Machine-learning estimates, not calculations

ML-predicted HSE06 predicts that a complex of cadmium on the hafnium site and a F_O substitution in monoclinic HfO2 (remark: shallow levels aren't counted) has a +1/0 transition level relative to the CBM (downward) of 4.87 eV.